Estimates, from a fitted model

Columns: ML-estimated total thermal conductivity [W/(cm K)]; ML-estimated formation enthalpy [eV atom⁻¹]; ML-estimated highest Raman-active frequency [cm⁻¹]; ML-estimated Debye temperature [kelvin]; ML-estimated incompressibility [gigapascals]
Na2Te7Zn6 = 0.013 -0.66 206 173 31.9
As0.3P0.7 = 0.14 -0.03 445 272 29.3
Er2Hf1.99Ge0.01S7 (#227) = 0.010 -2.03 388 288 83
Al5In3O12 = 0.09 -2.85 780 637 202
Se3SrZr = 0.009 -1.84 248 241 61
Al2BaSe6Si = 0.0073 -1.24 492 229 35.8
KBiTe2 (I-42d) = 0.0072 -0.59 134 162 27.4
KNa3S2 = 0.036 -1.30 224 331 27.6
CaFe6Ge7Zn4 = 0.056 -0.20 304 383 111
Tb4GaBi0.08Sb0.92S9 = 0.008 -1.73 394 278 67
Co6Ga4Ni3S20Te2 = 0.021 -0.57 413 338 66
PZn = 0.031 -0.30 377 380 80
Zn0.8Sn0.2S = 0.015 -0.83 338 287 51
O3PdTa = 0.049 -2.16 781 367 165
As2BaMg2 = 0.049 -1.09 272 318 44.8
Li2Zr5MoN2O11 = 0.023 -2.93 877 505 151
Ce2H2C = 0.029 -0.62 1168 305 68
Yb0.4Er1.6Ir2O7 = 0.038 -2.30 713 362 202
Si0.9Ge0.1O2.03H0.06 (#136) = 0.19 -2.91 1115 1025 257
BC6N9 = 0.09 0.33 2660 327 22.7
B2Eu2O19Rb2W4 = 0.029 -2.68 1238 335 88
AsMnZr = 0.055 -0.89 294 387 119
CeHgO3 = 0.026 -2.37 616 276 118
MnGe1.98Si0.02 = 0.10 -0.08 276 391 93
RbMgAs = 0.030 -0.79 288 254 28.1
LiLuO8W2 = 0.031 -2.67 931 328 121
AgIn0.9Al0.1Te2 = 0.011 -0.31 253 159 36.2
Nd2B2MoO9 (P-1) = 0.021 -2.98 1338 425 100
Ce0.95Nd0.05O1.95 = 0.09 -3.81 498 451 203
LaScSe2O = 0.019 -2.73 475 279 81
Cs3HfS26Y15 = 0.014 -2.26 387 266 55
Au3B4GdS12 (#155) = 0.017 -0.57 886 202 32.9